Machine-learning estimates for known or invented materials

[ML-r2SCAN with HSE06's shift] Al–Mg–O glass (38.1 at.% Al, 2.4 at.% Mg and 59.5 at.% O) (remark: a learned potential made the glass; this method failed a lab check): estimated E_Tauc = 5.4 eV
[ML-r2SCAN with HSE06's shift] AsSbTeS glass (atomic ratio As:Sb:Te:S = 30:40:18:12) (remark: a learned potential made the glass; this method failed a lab check): estimated E_Tauc = 0.5 eV
[ML-r2SCAN with HSE06's shift] AsSbTeSe glass (atomic ratio As:Sb:Te:Se = 32:25:25:18) (remark: a learned potential made the glass; this method failed a lab check): estimated E_Tauc = 0.8 eV
[ML-r2SCAN with HSE06's shift] amorphous Ba49B26Mo25 oxide (remark: a learned potential made the glass; this method failed a lab check): estimated E_Tauc = 4.4 eV
[ML-r2SCAN with HSE06's shift] amorphous Ti45Mo20Hf19Ta16 oxide (remark: a learned potential made the glass; this method failed a lab check): estimated E_Tauc = 4.0 eV
[ML-r2SCAN with HSE06's shift] amorphous Bi54Ge46 oxide (remark: a learned potential made the glass; this method failed a lab check): estimated E_Tauc = 3.8 eV
[ML-r2SCAN with HSE06's shift] Si–Ta–Al–O–N glass (29.1 at.% Si, 5.5 at.% Ta, 4.7 at.% Al, 24.3 at.% O and 36.4 at.% N) (remark: a learned potential made the glass; this method failed a lab check): estimated E_Tauc = 3.7 eV
[ML-r2SCAN with HSE06's shift] Al–W–O glass (30.1 at.% Al, 6.2 at.% W and 63.7 at.% O) (remark: a learned potential made the glass; this method failed a lab check): estimated E_Tauc = 4.3 eV
[ML-r2SCAN with HSE06's shift] amorphous Te70Ni30 oxide (remark: a learned potential made the glass; this method failed a lab check): estimated E_Tauc = 3.6 eV
[ML-r2SCAN with HSE06's shift] Ca–B–O glass (30.4 at.% Ca, 15.7 at.% B and 53.9 at.% O) (remark: a learned potential made the glass; this method failed a lab check): estimated E_Tauc = 5.7 eV
[ML-r2SCAN with HSE06's shift] GeTeSe glass (atomic ratio Ge:Te:Se = 26:16:58) (remark: a learned potential made the glass; this method failed a lab check): estimated E_Tauc = 1.4 eV
[ML-r2SCAN with HSE06's shift] InGaTeS glass (atomic ratio In:Ga:Te:S = 18:9:38:35) (remark: a learned potential made the glass; this method failed a lab check): estimated E_Tauc = 0.8 eV
[ML-r2SCAN with HSE06's shift] amorphous Sb30Ti43As7Te20 (remark: a learned potential made the glass; this method failed a lab check): estimated E_Tauc = 1.6 eV
[ML-r2SCAN with HSE06's shift] amorphous B65Si17Zn18 oxide (remark: a learned potential made the glass; this method failed a lab check): estimated E_Tauc = 5.9 eV
[ML-r2SCAN with HSE06's shift] amorphous Ta84Si16 oxide (remark: a learned potential made the glass; this method failed a lab check): estimated E_Tauc = 4.8 eV
[ML-r2SCAN with HSE06's shift] Ta–Al–O–N glass (21.9 at.% Ta, 11.8 at.% Al, 54.4 at.% O and 11.9 at.% N) (remark: a learned potential made the glass; this method failed a lab check): estimated E_Tauc = 3.9 eV
[ML-r2SCAN with HSE06's shift] Si–Y–Al–O–N glass (25.9 at.% Si, 8.5 at.% Y, 4.3 at.% Al, 41.7 at.% O and 19.6 at.% N) (remark: a learned potential made the glass; this method failed a lab check): estimated E_Tauc = 5.0 eV
[ML-r2SCAN with HSE06's shift] Zr–Ba–Ti–O glass (24.2 at.% Zr, 9.9 at.% Ba, 2.6 at.% Ti and 63.4 at.% O) (remark: a learned potential made the glass; this method failed a lab check): estimated E_Tauc = 4.9 eV
[ML-r2SCAN with HSE06's shift] Al–Ta–O glass (24.1 at.% Al, 11.3 at.% Ta and 64.5 at.% O) (remark: a learned potential made the glass; this method failed a lab check): estimated E_Tauc = 5.0 eV
[ML-r2SCAN with HSE06's shift] Sn–Zn–W–Ga–O glass (17.7 at.% Sn, 10.2 at.% Zn, 5.3 at.% W, 2.1 at.% Ga and 64.7 at.% O) (remark: a learned potential made the glass; this method failed a lab check): estimated E_Tauc = 3.2 eV
[ML-r2SCAN with HSE06's shift] AsSbSe glass (atomic ratio As:Sb:Se = 18:20:62) (remark: a learned potential made the glass; this method failed a lab check): estimated E_Tauc = 1.4 eV
[ML-r2SCAN with HSE06's shift] InGeSe glass (atomic ratio In:Ge:Se = 53:7:40) (remark: a learned potential made the glass; this method failed a lab check): estimated E_Tauc = 0.5 eV
[ML-r2SCAN with HSE06's shift] Si24.3Ge4.7Ti4.3O66.7 glass (remark: a learned potential made the glass; this method failed a lab check): estimated E_Tauc = 5.1 eV
[ML-r2SCAN with HSE06's shift] Si–Al–Ti–B–O glass (21.6 at.% Si, 5.9 at.% Al, 3.8 at.% Ti, 3.5 at.% B and 65.1 at.% O) (remark: a learned potential made the glass; this method failed a lab check): estimated E_Tauc = 4.7 eV
[ML-r2SCAN with HSE06's shift] amorphous Fe61B20Sc19 oxide (remark: a learned potential made the glass; this method failed a lab check): estimated E_Tauc = 4.1 eV
[ML-r2SCAN with HSE06's shift] amorphous Si85Hf15 oxide (remark: a learned potential made the glass; this method failed a lab check): estimated E_Tauc = 6.5 eV
[ML-r2SCAN with HSE06's shift] amorphous Cr96Zn4 oxide (remark: a learned potential made the glass; this method failed a lab check): estimated E_Tauc = 3.7 eV
[ML-r2SCAN with HSE06's shift] amorphous Al45Si32Ca23 oxynitride with 25% N (remark: a learned potential made the glass; this method failed a lab check): estimated E_Tauc = 5.2 eV
[ML-r2SCAN with HSE06's shift] SbSeS glass (atomic ratio Sb:Se:S = 44:26:30) (remark: a learned potential made the glass; this method failed a lab check): estimated E_Tauc = 1.4 eV
[ML-r2SCAN with HSE06's shift] amorphous Zr56Bi44 oxide (remark: a learned potential made the glass; this method failed a lab check): estimated E_Tauc = 3.7 eV
[ML-r2SCAN with HSE06's shift] amorphous Hf34La28Zr20Sb18 oxide (remark: a learned potential made the glass; this method failed a lab check): estimated E_Tauc = 4.9 eV
[ML-r2SCAN with HSE06's shift] amorphous Zn44W36Ge20 oxide (remark: a learned potential made the glass; this method failed a lab check): estimated E_Tauc = 4.2 eV